Compound  Space group  Method  Remark  Predicted bandgap energy [eV]
Na8ThSe6  R-3  ML-HSE06 hybrid DFT  -  3.5
ErSc9NbN8  Pc  ML-HSE06 hybrid DFT  4f levels left out  0.0
Ba2InAlO5  Imma  ML-DD-RSH-CAM with spin-orbit coupling  -  4.7
Sr2CaV3C2O14  C2/m  ML-HSE06 hybrid DFT  -  2.5
Na3LiNiRuO6  C2  ML-HSE06 hybrid DFT  -  2.1
Mg2Si3Te11Au6  I-42m  ML-QSGW  -  1.4
Ag2Cd3Al  C2/m  ML-HSE06 hybrid DFT  -  0.0
CdScAlSnN4  P21  ML-G0W0 with spin-orbit coupling  -  2.8
Ba2La4Sc2Ti3O17  I4/mmm  ML-HSE06 hybrid DFT  -  4.0
Zn3PI3  Pm  ML-HSEsol  -  2.6
Cs3Ta2Tl3Se8  P1  ML-HSE06 hybrid DFT  -  3.0
Mo18H9LaBrTe2N3  P-1  ML-HSE06 hybrid DFT  -  0.0